ML-HSE06 hybrid DFT gives the (001) surface of YAlO3 in Imma (from the bulk band edges) an IP of 7.59 eV.

ML-r2SCAN+rVV10 gives Zn(101̄0)/1L-WSe₂ a Wad (unrelaxed) of 0.40 J/m2.

ML-r2SCAN meta-GGA predicts that Ba₆Ge₄As₂SeO₁₀ in Cmc2₁ has a CBM effective mass of 0.41 m_0.

ML-HSE06 hybrid DFT gives Pr2Si2O7 in P21/c (remark: 4f levels left out) a predicted electronic band gap of 6.64 eV.